Within ML-DFT-r2SCAN, monoclinic CaMnCo2I2 in P2/m, monoclinic is found to have a formation energy per atom of -0.52 eV atom⁻¹.